{"compound": "BiCu2Tl2NpSeS5", "space_group": "C2/m", "method": "ML-r²SCAN", "valence-band hole effective mass [mₑ]": 2.61}
{"compound": "In5ZnMnRbSe10", "space_group": "P2", "method": "ML-r²SCAN", "valence-band hole effective mass [mₑ]": 2.42}
{"compound": "Ge11O14", "space_group": "P-1", "method": "ML-r2SCAN+U", "valence-band hole effective mass [mₑ]": 1.65}
{"compound": "Nd4Ge3S12", "space_group": "R3c", "method": "ML-r²SCAN", "valence-band hole effective mass [mₑ]": 1.88}
{"compound": "Ti3N4", "space_group": "Pmn21", "method": "ML-r²SCAN", "valence-band hole effective mass [mₑ]": 0.75}
{"compound": "SnNaBr2Cl", "space_group": "Imm2", "method": "ML-r2SCAN+rVV10", "valence-band hole effective mass [mₑ]": 0.262}
{"compound": "CoTl5Be2MnCl14", "space_group": "P-1", "method": "ML-r2SCAN+U+rVV10", "valence-band hole effective mass [mₑ]": 4.8}
{"compound": "Ta6Sr22Te2O43", "space_group": "P3m1", "method": "ML-r²SCAN", "valence-band hole effective mass [mₑ]": 12.1}
{"compound": "Ag2CuPSe4", "space_group": "I-42m", "method": "ML-HSE06 with spin-orbit coupling where it matters, averaged at 300 K, over all directions", "average hole effective mass (HSE06) [mₑ]": 0.68}
{"compound": "Tb2Ge2O7", "space_group": "Fd-3m", "method": "ML-r²SCAN", "valence-band hole effective mass [mₑ]": 2.34}
{"compound": "GaInK2F6", "space_group": "Pmmn", "method": "ML-r2SCAN+U", "valence-band hole effective mass [mₑ]": 2.67}
{"compound": "C5H12BrN3O2", "space_group": "P21", "method": "ML-r2SCAN+rVV10", "valence-band hole effective mass [mₑ]": 9.9}